# Values estimated by a neural network for known or invented materials (not calculations)

InMg11S4Te8 in No. 1
functional: ML-DD-RSH-CAM with r2SCAN's spin-orbit coupling
predicted energy gap: 1.68 eV

MgNY2Zr in No. 123
functional: ML-DFT-PBEsol
ρ(300 K): 36.9 μΩ·cm

BaO (100) (Fm-3m) with an Ag (111) (Fm-3m) overlayer
functional: ML-r2SCAN+rVV10 with HSE06 band edges
remark: this method failed a lab check
n-SBH: 1.61 eV

AgMg2InS4 in I-42m, (001) surface
functional: ML-DFT-r2SCAN
VBM depth below vacuum: 6.17 eV

amorphous Si52La26Sr22 oxynitride with 9% N
functional: an ML model of a learned potential
density (d): 4.11 g cm⁻³

FeBe4B in P-3
functional: ML-DFT-PBEsol
predicted energy gap: 0.00 eV

As2CdHg4I4 in No. 4
functional: ML-r2SCAN+rVV10
ε_s: 13.7

TiCr2/GaN (000-1) interface
functional: ML-r2SCAN with HSE06 band edges
remark: this method failed a lab check
n-SBH: 0.66 eV

amorphous As23Ge7Si5S60Se5
functional: ML-DFT-HSE06
remark: a learned potential made the glass
predicted energy gap excluding band tails: 2.90 eV

Bi2CaO6Os in No. 5
functional: ML-DFT-HSE06
predicted energy gap: 1.51 eV

amorphous 91.9SiO2–7Li2O–1.1Al2O3 (mol%)
functional: ML-r2SCAN with HSE06's shift
remark: a learned potential made the glass; this method failed a lab check
predicted optical gap E_opt from Tauc extrapolation: 7.42 eV

Gd2BiO2 (001) (I4/mmm) on InGaP2 (112) (P-4m2) [zincblende (110)]
functional: ML-r2SCAN+rVV10
remark: this method failed a lab check
interfacial work of separation: 2.19 J/m2